Machine-learning estimates, not calculations

- monoclinic HfO2 (P21/c), interstitial Be next to interstitial F: surrogate HSE06 pair binding energy for (Be_i-F_i)^2+ formed from Be_i^2+ + F_i^0 (energy cost of separating the pair) 0.29 eV
- alpha-quartz SiO2 (P3221), Te on O's site next to interstitial H: surrogate HSE06 pair binding energy for neutral pair from neutral constituents (energy cost of separating the pair) 0.83 eV
- HZO (HfZrO4) (No. 7), Na–vacancy complex (Na_Zr–V_Hf), alloy in an ordered configuration: ML-HSE06 pair binding energy for (Na_Zr-V_Hf)^3- formed from Na_Zr^3- + V_Hf^0 (energy cost of separating the pair) 1.04 eV
- B1 magnesium oxide, Li–Cl complex (Li_Mg–Cl_i): surrogate HSE06 pair binding energy for Fermi level at the valence band maximum (energy cost of separating the pair) 1.11 eV